## crystalline Tc3Mo/a-ZrO2 stack, with 2 interfacial O atoms per nm²
ML-DFT-r2SCAN results
remark: a learned potential made the glass; this method failed a lab check
effective work function: 4.3 eV

## barium zinc oxysulfide (P6_3mc)
ML-DFT-HSE06 results
electronic permittivity: 4.3